- YSc$_{4}$Ru$_{5}$ (P4/mmm, #123), (112) surface plane: ML-RPBE E$_{ads}$(H) from RPBE -1.0 eV
- Sn3Bi2SbO9 (P21), (011) surface: an ML model of the study of adsorption in HSE06+D4 (starting from r²SCAN's structures) HSE06+D4 adsorption energy of hydrogen -0.5 eV
- SrLu2O4 (Pnma), (001) surface: ML-RPBE E$_{ads}$ of OH (RPBE) 0.7 eV
- Hf$_{6}$Mg$_{3}$V$_{6}$Ge (Pmma, #51), (001) surface plane: an ML model of the study of adsorption in HSE06 (starting from r²SCAN's structures) nitrogen adsorption energy calculated with the HSE06 hybrid functional -1.7 eV
- Si2Se3 (R-3m), (0001) surface: ML-RPBE E$_{ads}$(N) from RPBE 1.9 eV
- Cu$_{3}$Sn$_{8}$Ge$_{4}$Rh (Cm, #8), (001) surface plane: an ML model of the study of adsorption in HSE06+D4 (starting from r²SCAN's structures) HSE06+D4 adsorption energy of fluorine -0.5 eV
- GdU$_{2}$Ti$_{4}$Ni$_{2}$ (P4/nmm, #129), (102) surface plane: ML-RPBE E$_{ads}$(Cl) from RPBE -2.5 eV
- La$_{3}$Sc$_{2}$GaAg$_{2}$ (Cm, #8), (11$\bar{1}$) surface plane: ML-RPBE E$_{ads}$(H) from RPBE -0.8 eV
- ordered Mn$_{3}$Fe$_{3}$Ge$_{0.5}$Si$_{1.5}$ (R$\bar{3}$m, #166), (11$\bar{2}$0) surface plane: an ML model of the study of adsorption in HSE06+D4 (starting from r²SCAN's structures) H$_{2}$O adsorption energy (HSE06+D4) -0.9 eV
- HfTa$_{2}$C$_{3}$ (R3m, #160), (10$\bar{1}$7) surface plane: ML-BEEF-vdW, on RPBE's structures BEEF-vdW hydrogen adsorption energy E$_{ads}$ -0.4 eV
- Pa$_{2}$Ir$_{2}$Sn (P4/mbm, #127), (100) surface plane: ML-RPBE E$_{ads}$(C) from RPBE 2.3 eV
- MgTh2GeSi4 (Amm2), (010) surface: an ML model of the study of adsorption in HSE06+D4 (starting from r²SCAN+rVV10's structures) HSE06+D4 adsorption energy of carbon 2.8 eV
- LaSi8As3 (C2/m), (010) surface: ML-RPBE E$_{ads}$(N) from RPBE -0.4 eV
- V$_{5}$Cl$_{7}$ (C2/m, #12), (001) surface plane: ML-RPBE E$_{ads}$(H) from RPBE 0.6 eV
- Mn$_{2}$TiS$_{4}$ (Cm, #8), (601) surface plane: ML-RPBE E$_{ads}$(N) from RPBE 1.1 eV
- Ca8Rh2Pd (Cm), (100) surface: ML-r2SCAN F adsorption energy (r2SCAN) -3.2 eV